Values estimated by a neural network (not calculations):

| formula | symmetry | functional | bulk modulus [GPa] |
|---|---|---|---|
| Np2IrO6 | P212121 | ML-r²SCAN | 180 |
| La3Y3Zn7Ni4Ge7 | P-4m2 | ML-GGA-PBEsol | 99 |
| SrAgGa | Pmm2 | ML-r²SCAN | 44.6 |
| lanarkite-type Pb2MoO5 | - | ML-r2SCAN+rVV10 | 40.4 |